Estimates, from a fitted model

Columns: ML-estimated band-gap energy [eV]; ML-estimated enthalpy of formation [eV/at.]; ML-estimated coefficient of thermal conductivity [W/(m K)]; ML-estimated modulus of rigidity [GPa]; ML-estimated high-frequency relative permittivity
CdAsTe2.4Se0.6, 0.96 -0.22 0.50 14.8 15.2
Mn2CuSiRh2Se8, 0.86 -0.60 1.30 26.6 10.9
DyH3, 2.55 -0.63 6.5 55 7.0
Al2TeO6, 4.95 -2.48 28.0 149 3.52
Ag3PSe3, 1.99 -0.15 0.313 8.1 7.8
CsYSe2, 3.16 -2.01 1.79 23.2 5.01
KAgPS3, 2.92 -0.69 0.63 11.9 4.75
GeC, 2.58 0.12 536 164 7.3